glassy Cu63Mg37 | ML-r2SCAN (remark: a learned potential made the glass) | mass density: 5.51 g/cc
Te64Ge29Si7 glass | ML-HSE06 (remark: a learned potential made the glass) | estimated E_g excluding tail states: 1.29 eV
orthorhombic Bi4SnO7 (space group Pmn21, #31), bismuth on the tin site (BiSn), in the growth that favours it most | ML-r²SCAN with HSE06 band edges (remark: further charges may be stable) | defect formation enthalpy with the Fermi energy at midgap: -0.18 eV
film of W (110) on MgF2 (100) (rutile structure) | ML-r²SCAN+rVV10 with HSE06 band edges | n-type Schottky barrier: 2.86 eV
orthorhombic Mg4NiSe3 (space group Cmmm, #65) | ML-HSE06 | estimated band gap: 0.64 eV
HfO2-Ta2O5-GeO2 glass (22.7 mol% Ta2O5 and 22.1 mol% GeO2, balance HfO2) | ML-r²SCAN with HSE06's shift (remark: a learned potential made the glass; this method failed a lab check) | estimated band gap energy by the Tauc method: 4.96 eV
H-doped Ta at 400 K | ML-r2SCAN | grain boundary segregation free energy: -0.64 eV
trigonal LaAgCdP2 (space group P3m1, #156) | ML-r²SCAN+rVV10 | estimated band gap: 0.89 eV